a Cmcm SrSn (111) contact to Cmc2₁ Ag₅SbS₄ (010) was studied in ML-r²SCAN+rVV10 with HSE06 band edges (remark: this method failed a lab check), where its electron Schottky barrier equals 0.36 eV. NiWSe4 (Ibam) was studied in ML-QSGW, where its estimated bandgap equals 1.42 eV. The (210) surface of BiTiTaO6 (Pna21) was studied in ML-DFT-r2SCAN, where its γ_surf equals 0.91 J m-2. tetragonal Pd-Tl-Ga compound Pd₅TlGa(001) (P4/mmm) was studied in ML-DFT-r2SCAN, where its r²SCAN adsorption energy of S equals -1.56 eV.